ML-r2SCAN predicts that Mg2PtGa6 (C2/m) has an estimated band gap of 0.00 eV.
ML-r2SCAN gives monoclinic NaNb$_{3}$O$_{8}$ (P2$_{1}$/m, No. 11) an ε(0) of 21.3.
ML-r2SCAN+rVV10 gives trigonal K$_{2}$Mg$_{2}$Mn$_{2}$Po$_{6}$Zn (P3m1, No. 156) a κ$_{L}$ (avg., isotopically pure, 300 K, r2SCAN-BTE) of 0.97 W/(m·K).
ML-r2SCAN predicts that monoclinic Se$_{3}$Tl$_{2}$(110) surface (Cc, No. 9) has a surface energy of 0.17 J/m2.
ML-r2SCAN gives LiAu3Ga3 (R3m) an estimated band gap of 0.00 eV.
an ML model of a dielectric-dependent hybrid with spin–orbit coupling gives SrHf0.5Ti0.5O3/Sr0.5Pb0.5SnO3 on Y0.5Bi0.5ScO3(001) (remark: this method failed a lab check) a conduction band offset ΔE$_{c}$ (positive if lower in SrHf$_{0.5}$Ti$_{0.5}$O$_{3}$) of -0.65 eV.
ML-r2SCAN+rVV10 gives the (001) surface of As2O3 (P-1) a surface energy of 0.15 J/m2.
ML-r2SCAN predicts that La3IrO6 (R-3) has a κ$_{L}$ (avg., isotopically pure, 300 K, r2SCAN-BTE) of 5.0 W/(m·K).
ML-r2SCAN+rVV10 gives amorphous Si41Mg33Y26 oxynitride with 16% N (remark: a learned potential made the glass) a dens. of 3.57 g/cm^3.
ML-r2SCAN+rVV10 predicts that Ti$_{3}$B$_{4}$ (001) (Immm) on ThRh$_{3}$ (100) (Pm$\bar{3}$m), lattice match 2 (remark: this method failed a lab check) has an ideal work of separation of 4.90 J/m2.
ML-PBEsol predicts that rhombohedral In$_{2}$O$_{8}$Rh$_{2}$Tc(0001) surface (R$\bar{3}$m, No. 166) has an electron work function of 5.08 eV.
ML-r2SCAN+rVV10 with HSE06 band edges predicts that NiAl (110)/Si-terminated La$_{2}$SiO$_{5}$ (010) has a Schottky barrier to the conduction band of 2.05 eV.
ML-r2SCAN+rVV10 predicts that the TiS$_{2}$/single-layer WSi$_{2}$N$_{4}$ junction has a work of separation without relaxation of 0.30 J/m2.
ML-r2SCAN+rVV10 with HSE06 band edges predicts that TiN (001)/Li$_{2}$O (111) has a Schottky barrier to the conduction band of 3.31 eV.
ML-r2SCAN+rVV10 gives cubic Ni$_{3}$S$_{4}$Zn (Pm$\bar{3}$n, No. 223) an estimated band gap of 0.00 eV.
ML-r2SCAN+rVV10 with HSE06 band edges predicts that the point defect Mg$_{Sc}$ in rhombohedral AlSb$_{2}$Sc (R3m, No. 160) (in the growth that favours it most) (remark: further charges may be stable) has a defect formation enthalpy with the Fermi energy at midgap of 0.29 eV.